formula; space group; case; functional; remark; result
film of Ba2OTe(001) on Ta2O5(100); -; -; ML-r2SCAN+rVV10; this method failed a lab check; W_sep 0.60 J/m^2
film of BaTe(100) on CdP2(100); -; -; ML-r2SCAN+rVV10 with HSE06 band edges; -; VBO (BaTe relative to CdP2) -0.35 eV
NbVPC; P-3m1; (0001) surface; ML-r2SCAN; -; oxygen adsorption energy calculated with the r²SCAN functional -1.44 eV
monoclinic Pb2AlPaO6; No. 8; -; ML-r2SCAN; -; r2SCAN electronic dielectric constant 5.35
(101)-oriented tetragonal Ra3Sc2O6 surface; No. 139; from the bulk band edges; ML-HSE06; -; valence band maximum below the vacuum level 4.59 eV
(11-1)-oriented monoclinic Li2In2GeS6 surface; No. 9; -; ML-r2SCAN+rVV10; -; surface energy γ 0.54 J/m^2
K2S3O10; Immm; -; ML-r2SCAN; -; r2SCAN electronic dielectric constant 2.17
(10-11)-oriented rhombohedral Tm2Sm2Ge15 surface; No. 166; -; ML-RPBE; -; carbon adsorption energy calculated with the RPBE functional 3.28 eV
orthorhombic SrCa2S3; No. 71; neutral sulfur-site vacancy (VS), S-rich chemical potentials; ML-r2SCAN+rVV10; -; defect formation energy 5.37 eV
orthorhombic Sc6Te6SeO2; No. 62; -; ML-G0W0 with spin-orbit coupling; -; estimated E_g 1.19 eV
In(101)/1L WSSe (Se side down) junction; -; -; ML-r2SCAN+rVV10 with HSE06 band edges; this method failed a lab check; E_c − E_F at the interface 0.70 eV
tetragonal La2PtO4; No. 139; -; ML-r2SCAN+rVV10; -; G 55 GPa
monoclinic LaV3O9; No. 11; substitutional hafnium impurity at the vanadium site (Hf(V)); ML-r2SCAN with HSE06 band edges; further charges may be stable; charge-state transition level (0/1-) referenced to the VBM 1.57 eV
monoclinic Ag2HgBr3Cl; No. 8; -; ML-HSE06; -; estimated E_g 2.10 eV
InGaP (In fraction 0.8125)/In0.5Al0.5As0.6875P0.3125 heterojunction on GaP(001); -; -; ML-HSE06 + SOC; this method failed a lab check; VBO (In0.8125Ga0.1875P relative to In0.5Al0.5As0.6875P0.3125) -0.11 eV
a-Sb48P44S8; -; -; ML-r2SCAN+rVV10; a learned potential made the glass; modulus of elasticity 33.5 GPa
trigonal Ba5Ta4O15; No. 164; neutral tantalum-site vacancy (VTa), Ta-rich chemical potentials; ML-r2SCAN; -; defect formation energy 13.70 eV
trigonal Sr3Zn33Cr2Pd4Au6; No. 156; -; ML-r2SCAN; -; intraband plasma frequency 3.16 eV
amorphous 48.1Ta2O5–51.9TiO2 (mol%); -; -; ML-r2SCAN+rVV10; a learned potential made the glass; ρ 6.54 g/cc
crystalline Hf3NbN4 on amorphous HfSiO4 with 7 O/nm² between them; -; -; ML-r2SCAN; a learned potential made the glass; unrelaxed W_ad 3.66 J/m^2
amorphous Ge30Si17Se53; -; -; an ML model of a learned potential; -; ρ 3.97 g/cc
a-Sb26S74; -; -; ML-r2SCAN+D3; a learned potential made the glass; formation energy -0.07 eV per atom
orthorhombic Cu2NiPd42Pt2Au; No. 38; -; ML-r2SCAN; -; intraband plasma frequency 4.57 eV
rhombohedral Fe2ZnMnO6; No. 146; -; ML-HSE06; -; estimated E_g 2.90 eV
rhombohedral GaPt; No. 166; -; ML-r2SCAN; -; enthalpy of formation -0.60 eV per atom
amorphous 69.3SiO2–16.3Ta2O5–14.4P2O5 (mol%); -; -; ML-r2SCAN; a learned potential made the glass; static relative permittivity 6.34
film of rhombohedral Al2O3(0001) on AgAlSe2(101), coincidence cell 3; -; -; ML-r2SCAN+rVV10 with HSE06 band edges; -; VBO (Al2O3 relative to AgAlSe2) -2.44 eV
Sc5ZrN5; C2/m; N migration by the vacancy mechanism, path: the easiest; ML-r2SCAN on a learned potential's paths; -; E_m 3.80 eV
amorphous 86HfO2–14SiO2 (mol%); -; -; ML-r2SCAN+rVV10; a learned potential made the glass; ρ 8.50 g/cc
β-Al0.25In0.25Ga1.5O3/β-Al0.75Ga1.25O3 on β-Al1.25Ga0.75O3(001); -; -; an ML model of a dielectric-dependent hybrid + SOC; this method failed a lab check; CBO (β-Al0.75Ga1.25O3 relative to β-Al0.25In0.25Ga1.5O3) 0.77 eV
monoclinic C6H10N8S2; No. 15; neutral nitrogen-site vacancy (VN), N-rich chemical potentials; ML-r2SCAN; -; defect formation energy 1.36 eV
In0.5625Ga0.4375As0.5Sb0.5/In0.75Al0.25As on InAs(001); -; -; ML-HSE06 + SOC; this method failed a lab check; VBO (In0.5625Ga0.4375As0.5Sb0.5 relative to In0.75Al0.25As) 0.44 eV